Rough figures, taken from calculations and perturbed at random.

Checked the approximate hybrid DFT (HSE06) E_bind for H_i^+ + H_i^+ ⇌ (H_i–H_i)^2+ (positive if bound) for a pair made of H in an interstitial position and H in an interstitial position in beta-silicon nitride and got -0.48 eV.
What does approximate r²SCAN (VASP, relaxed, spin orbit: False) give for the ΔE_seg (bulk reference) of antimony replacing silicon at site 1 (surrounded by 2 Ge and 2 Si) in atomic layer 1 of sample 11 of an amorphous Ti0.50(Si,Ge)0.50 contact on Si0.5Ge0.5? about -1.08 eV.
For reference, the approximate r²SCAN+rVV10 with HSE06 band edges E_v(PtTe2) - E_v(WS2) for WS2 on PtTe2 (remark: this method failed a lab check: barrier for holes) is 0.74 eV.
Within approximate DFT (r2SCAN), the migration energy (E_m) for three-dimensional transport for P migration by the interstitial mechanism in Y2O3 (Ia-3, bixbyite, charge -1) comes to 1.08 eV.
For Zn_i migration in orthorhombic yttrium fluoride (Pnma, No. 62, q=+2), approximate hybrid DFT (HSE06) gives the migration barrier E_m in the [0 1 0] direction as about 1.08 eV.
For the migration energy (E_m) for three-dimensional transport for B_i migration in silicon (q=-1), the approximate DFT (r2SCAN) value is about 0.61 eV.
For the E_c(Al0.5625Ga0.4375N) - E_c(In0.125Al0.875N) for the interface of InAlN (12.5% In) with AlGaN (56.25% Al), (0001) orientation, at the in-plane lattice constant of AlN, the approximate HSE06+SOC value is about 0.17 eV.
The entry for SrS2(112) (I4/mcm) deposited on SrAgP(10-12) (P63/mmc) records the approximate r²SCAN+rVV10 with HSE06 band edges E_v(SrS2) - E_v(SrAgP) as about -1.20 eV.
For interfacial As-site Bi in the AlAs/GaAs(001) heterostructure (1.56·10¹⁴ at./cm²), the E(solute at interface) − E(solute in bulk AlAs) expected from approximate hybrid DFT (HSE06) is -0.3 eV.
